Machine-learning estimates, not calculations

monoclinic HfO2 (P21/c), Si on Hf's site next to interstitial Li / surrogate HSE06 / Eb (energy cost of separating the pair) for Si_Hf[-1] + Li_i[+1] -> (Si_Hf–Li_i)[0] 1.08 eV
Si, substitutional chlorine atom paired with a manganese interstitial / ML-estimated HSE06 / Eb (energy cost of separating the pair) for neutral pair from neutral constituents 1.85 eV